Surrogate-model predictions

Within ML-estimated r2SCAN+rVV10, a rhombohedral InBO₃ (101̄4)/rhombohedral CaMgC₂O₆ (101̄4) stack is found to have a work of separation per unit area of 1.63 J m-2.
Within ML-estimated r2SCAN+rVV10, a hexagonal LaZn₅ (0001)/cubic YIr₂ (111) stack is found to have a work of separation per unit area of 3.76 J m-2.
Within ML-estimated r2SCAN+rVV10, a trigonal Pr₂O₂S (011̄1)/rhombohedral RbErS₂ (101̄1) stack is found to have a work of separation per unit area of 0.93 J m-2.
Within ML-estimated r2SCAN+rVV10, a trigonal BaZnO₂ (011̄2)/cubic ScNiSb (100) stack is found to have a work of separation per unit area of 1.79 J m-2.
Within ML-estimated r2SCAN+rVV10, Pm-3m HoTl(100) on Pm-3m ScAl3(100) is found to have a work of separation per unit area of 2.47 J m-2.
Within ML-estimated r2SCAN+rVV10, Fm-3m Pt(111) on Pnnm PtGe2(101) is found to have a work of separation per unit area of 3.17 J m-2.
Within ML-estimated r2SCAN+rVV10, Fddd TiSi2(111) on P-3m1 Sm2O2Se(01-11) (remark: this method failed a lab check: work of separation) is found to have a work of separation per unit area of 0.97 J m-2.
Within ML-estimated r2SCAN+rVV10, a rutile IrO₂ (110)/tetragonal Mn₂Au (001) stack is found to have a work of separation per unit area of 4.43 J m-2.
Within ML-estimated r2SCAN+rVV10, a fcc Co (110)/hexagonal MgB₂ (101̄1) stack is found to have a work of separation per unit area of 3.24 J m-2.
a rutile RuO₂ (101)/tetragonal Nb₅Se₄ (110) stack was studied in ML-estimated r2SCAN+rVV10, where its work of separation per unit area equals 2.16 J m-2.
V(110) on TiO2(001) (brookite structure) was studied in ML-estimated r2SCAN+rVV10 (remark: this method failed a lab check: a work of adhesion's change between two substrates), where its interface separation energy equals 2.86 J m-2.
P6/mmm ThNi2(10-10) on P63/mmc MnSb(10-10) was studied in ML-estimated r2SCAN+rVV10, where its work of separation per unit area equals 3 J m-2.
Pm-3m LiTl(100) on Pm-3n Nb3Te(100) was studied in ML-estimated r2SCAN+rVV10, where its work of separation per unit area equals 2.1 J m-2.
a cubic CdTe (110)/monoclinic HgCdO₂ (010) stack was studied in ML-estimated r2SCAN+rVV10, where its work of separation per unit area equals 0.66 J m-2.
a monoclinic CoGe (100)/bcc Li (110) stack was studied in ML-estimated r2SCAN+rVV10, where its work of separation per unit area equals 2.35 J m-2.
Within ML-estimated r2SCAN+rVV10, the Pt (001)/fluorite-type ThO₂ (111) interface (remark: this method failed a lab check: a work of adhesion's change between two substrates) is found to have an interface separation energy of 1.49 J m-2.